- MgHgGe2N4 in I-4, no. 82: ML-r2SCANh low-frequency dielectric constant 12.2
- Ra(SCN)I in P21/m, no. 11: ML-DFT-HSE06 ε_inf 3.38
- YPa3Nb2O8 in Pm-3m, no. 221: ML-DFT-r2SCAN bulk modulus K 202 GPa
- NdScB in I4/mmm: ML-DFT-r2SCAN shear modulus μ 36.9 GPa